Formula & Symmetry & Theory & Daylight through a 10 nm film [%] \\
\hline
InCu$_3$Ni$_4$Sr$_2$ & #31 & ML-r2SCAN & 29.4 \\
RhNi$_2$Te$_3$ & #11 & ML-r²SCAN+rVV10 & 33.1 \\
Ca2Rh5Ga2Sb & P4/mbm & ML-r2SCAN & 28.5 \\
N2Ru3Zn & P4/mmm & ML-r2SCAN & 19.7 \\
PtMn$_2$Hf$_3$ & #123 & ML-r2SCAN & 18.0 \\
SnY$_2$Se & #141 & ML-r²SCAN+rVV10 & 38.1 \\
Pt$_3$B & #62 & ML-r2SCAN & 25.8 \\
Zr2GeSi & P21/m & ML-r2SCAN & 26.8 \\
HgAuSrNaAs$_2$ & #51 & ML-r²SCAN+rVV10 & 33.5 \\
NiCoSrSi$_2$ & #119 & ML-r2SCAN & 40.5 \\
Sr6NiMg & I4/mmm & ML-r2SCAN & 53.9 \\
Ta$_6$Mg$_5$La$_4$ & #36 & ML-r2SCAN & 22.6 \\
Ga$_3$NiSc$_3$ & #5 & ML-r2SCAN & 31.9 \\
Al$_2$Ni$_4$HfCa & #187 & ML-r2SCAN & 33.3 \\
TiNi$_2$YGe & #129 & ML-r2SCAN & 24.8 \\
WNi$_2$Ga$_3$Al$_3$Sc & #65 & ML-r2SCAN & 24.2 \\